Values estimated by a neural network for known or invented materials:

[ML-r²SCAN+U] Ca₆Ce₄Mn₃CdO₁₆ (P2/c): K0 = 120 GPa
[ML-DFT-r2SCAN] Ta₅S₂ (C2/c): shear modulus G = 64 GPa
[ML-DFT-HSE06] MgMnFeTaO₆ (R3): estimated energy gap = 2.85 eV
[ML-r²SCAN+rVV10 with HSE06 band edges] P4/nmm SnO(001) on Fm-3m CaS(100): valence-band offset (SnO minus CaS) = 1.10 eV